Learned estimates of DFT results

Compound  Symmetry  Method  Bulk modulus [GPa]
Mn4Ge2Se3O3  Amm2  ML-r²SCAN  48.5
La2PdAlGa4  Amm2  ML-r²SCAN  79